tin(101)/1L platinum disulfide contact by ML-r2SCAN+rVV10 => unrelaxed work of separation 0.5 J/m²
antimony(0001)/1L molybdenum disulfide contact by ML-r2SCAN+rVV10 => unrelaxed work of separation 0.3 J/m²
ruthenium(0001)/1L zirconium trisulfide contact by ML-r2SCAN+rVV10 => unrelaxed work of separation 3.0 J/m²
silver(100)/1L antimonene contact by ML-r2SCAN+rVV10 => unrelaxed work of separation 0.9 J/m²
monolayer ZrS3 on Ga(010) by ML-r2SCAN+rVV10 => unrelaxed work of separation 0.9 J/m²
palladium ditelluride/1L gallium(II) sulfide contact by ML-r2SCAN+rVV10 => unrelaxed work of separation 0.2 J/m²
monolayer GeS on Sn(101) by ML-r2SCAN+rVV10 => unrelaxed work of separation 0.5 J/m²
iridium ditelluride/1L platinum ditelluride contact by ML-r2SCAN+rVV10 => unrelaxed work of separation 0.5 J/m²